At the ML-r²SCAN level, HfNb2TaN4 (space group P2/m) shows a reflectance (550 nm) of 83.0 %.

At the ML-r²SCAN level, BaPdAl2 (space group No. 160) shows a reflectance (550 nm) of 45.5 %.

According to ML-r²SCAN, V2WMn3 (space group No. 123) has a reflectance (550 nm) of 48.6 %.

At the ML-r²SCAN level, Zn5Pt6Sb (space group Immm) shows a reflectance (550 nm) of 53.7 %.

At the ML-r²SCAN level, Ni3ZnB2 (space group C2/m) shows a reflectance (550 nm) of 50.6 %.

According to ML-r²SCAN, Sb6S5 (space group C2/m) has a reflectance (550 nm) of 47.0 %.

According to ML-r²SCAN, BaSrScIn4Ga3 (space group No. 123) has a reflectance (550 nm) of 65.6 %.

At the ML-r²SCAN level, URu2Si2 (space group No. 139) shows a reflectance (550 nm) of 49.2 %.

At the ML-r²SCAN level, Rh2Al2Si (space group Pnma) shows a reflectance (550 nm) of 42.3 %.

According to ML-r²SCAN, Ti4Co3Ag (space group P2/c) has a reflectance (550 nm) of 48.5 %.

According to ML-r²SCAN, Zr8PdMg3 (space group No. 123) has a reflectance (550 nm) of 59.5 %.

According to ML-r²SCAN, Zr3Pd2Ga4 (space group No. 12) has a reflectance (550 nm) of 49.5 %.